HoTc3 (Pmmn) by ML-r²SCAN → lowest plasmon 10.9 eV
Mg3Zn2Zr3 (Cm, No. 8) by ML-r²SCAN → lowest plasmon 14.1 eV
Sc2RhGa2 (C2/m) by ML-r²SCAN → lowest plasmon 14.5 eV
Ba2Ga5Zn4 (C2/m, No. 12) by ML-r²SCAN → lowest plasmon 11.4 eV
Al3Ba3Se2 (P2/m, No. 10) by ML-r²SCAN → lowest plasmon 10.1 eV
Y2PdSi3 (Fmmm) by ML-r²SCAN → lowest plasmon 15.5 eV
AsCa2Ge3Rh4 (P-4m2, No. 115) by ML-r²SCAN → lowest plasmon 16.0 eV
AuRu (P4/mmm, No. 123) by ML-r²SCAN → lowest plasmon 14.6 eV
MoOsV2 (P4/mmm, No. 123) by ML-r²SCAN → lowest plasmon 11.8 eV
MgRu4Cu (F-43m) by ML-r²SCAN → lowest plasmon 12.0 eV
Al4Cu4Hg2Li9Ni4V2 (Cmcm, No. 63) by ML-r²SCAN → lowest plasmon 12.8 eV
InPt2Te3 (P-3m1, No. 164) by ML-r2SCAN+rVV10 → lowest plasmon 17.2 eV
Fe3In2La (Cmmm, No. 65) by ML-r²SCAN → lowest plasmon 12.7 eV
CuPd5Zr (P4/mmm, No. 123) by ML-r²SCAN → lowest plasmon 8.6 eV
Ag3CaTe3 (R-3, No. 148) by ML-r2SCAN+rVV10 → lowest plasmon 5.5 eV
Nb5S10Sc4Te (C2, No. 5) by ML-r²SCAN → lowest plasmon 20.5 eV
CTiU (C2/m, No. 12) by ML-r²SCAN → lowest plasmon 16.9 eV
AlCu2Rh (Pmmn, No. 59) by ML-r²SCAN → lowest plasmon 16.7 eV
CaGa4Y (I-4m2, No. 119) by ML-r²SCAN → lowest plasmon 13.6 eV
InNZr3 (Cmcm, No. 63) by ML-r²SCAN → lowest plasmon 15.3 eV
AlSi2Ta5 (I4/mcm, No. 140) by ML-r²SCAN → lowest plasmon 20.7 eV
BaTi6Sb4 (P-6m2) by ML-r²SCAN → lowest plasmon 15.5 eV
Y6P2Sn3S (C2/m) by ML-r2SCAN+rVV10 → lowest plasmon 15.2 eV
HfNiAs2 (Pnma) by ML-r²SCAN → lowest plasmon 19.5 eV